# ML estimates for materials that may not exist

ruthenium strontium osmium oxide Ru$_3$Sr$_2$OsO$_6$ (space group C2/m) by ML-r2SCAN+U → energy of formation -1.58 eV per atom
barium yttrium magnesium chloride Ba$_3$Y$_{10}$Mg$_3$Cl$_2$ (space group C222) by ML-r2SCAN meta-GGA → energy of formation -0.39 eV per atom
thulium gallium oxide TmGaO$_3$ (space group Pnma), T = 300 K by ML-r2SCAN+U → isotopically pure lattice thermal conductivity 6.5 W/(m K)
Hg0.6875Zn0.1875Mg0.125S0.0625Te0.9375/InSb on MgSe0.25Te0.75(110) by ML-HSE06 with spin–orbit coupling (remark: this method failed a lab check) → hole barrier from the first layer into the second -0.54 eV
YNiGa4 (space group Cmcm), (001) surface by ML-r2SCAN meta-GGA → adsorption energy of N by r2SCAN -0.57 eV
Zr3Au on InP(001) by ML-r2SCAN meta-GGA → interface energy -1.02 J/m²
Y/GaN (10$\bar{1}$0) contact by ML-r2SCAN meta-GGA → interface energy -2.75 J/m²
β-Al$_{0.5}$In$_{0.25}$Ga$_{1.25}$O$_3$/β-(Al$_{0.75}$Ga$_{0.25}$)$_2$O$_3$ on a (010) β-Al$_{0.25}$In$_{0.25}$Ga$_{1.5}$O$_3$ substrate by an ML model of a dielectric-dependent hybrid with spin–orbit coupling (remark: this method failed a lab check) → electron barrier from the first layer into the second 1.18 eV
tetragonal SnO$_2$ (110) on a rhombohedral B$_6$As (01$\bar{1}$2) substrate by ML-r2SCAN+rVV10 (remark: this method failed a lab check) → work of separation 2.65 J/m²
Sc (space group P6$_3$/mmc), single germanium impurity atom by ML-r2SCAN meta-GGA → heat of solution from its element -1.61 eV
K$_{13}$Cd$_3$ intermetallic (space group Amm2), (131)-oriented surface by ML-r2SCAN+rVV10 → surface energy 0.16 J/m²
calcium tin oxide CaSnO$_2$ (space group R$\bar{3}$m) by ML-r2SCAN meta-GGA → bulk modulus 83 GPa
Li$_2$GeO$_3$ (space group Cc), P dopant on a Ge site ($\mathrm{P_{Ge}}$) by an ML model of the study of a defect (r2SCAN, against HSE06's band edges) (remark: further charges may be stable) → defect's formation energy in mid-gap, under the growth that favours it -0.19 eV
calcium oxide CaO$_2$ (space group Pmna) by ML-HSE06, on the structure from r2SCAN+rVV10 → electronic permittivity in HSE06 2.97
Cs₂AgPdI₅ (cesium silver palladium iodide) (space group P4/mmm) by ML-r2SCAN meta-GGA → estimated band gap 0.31 eV
amorphous Co78Si12Ta8Ag2 by ML-r2SCAN meta-GGA (remark: a learned potential made the glass) → density 9.49 g/cm³
ordered Mg$_{0.125}$Zn$_{0.875}$O (space group F$\bar{4}$3m), T = 300 K by ML-r2SCAN meta-GGA → isotopically pure lattice thermal conductivity 35 W/(m K)
scandium aluminum indium arsenide ScAl$_3$In$_4$As$_8$ (space group P2$_1$/c), vacancy on the As sublattice ($\mathrm{V_{As}}$) by ML-HSE06 hybrid DFT (remark: further charges may be stable) → transition level above valence band (+1/0) 0.85 eV
calcium rhodium silver carbide Ca$_2$RhAgC (space group P4/mmm) by ML-r2SCAN meta-GGA → energy of formation -0.28 eV per atom
amorphous Si35Co26Al20Zr19 oxide by ML-r2SCAN with HSE06's shift (remark: a learned potential made the glass; this method failed a lab check) → estimated Tauc gap 4.66 eV
1L SnSe$_2$/NbSe$_2$ by ML-r2SCAN+rVV10 with HSE06 band edges (remark: this method failed a lab check) → electron barrier 0.61 eV
Ag$_3$Bi$_2$Si$_3$P$_6$ (space group I$\bar{4}$3m) by ML-r2SCAN+rVV10 → energy of formation -0.08 eV per atom
ZnZrN (space group I4/mmm) by ML-r2SCAN meta-GGA → energy of formation -1.12 eV per atom
amorphous SiO2/HfO2 with an oxide layer of 75% Nb and 25% Ho by ML-r2SCAN meta-GGA (remark: a learned potential made the glass; this method failed a lab check; the HfO2 is largely crystalline) → threshold shift -0.146 V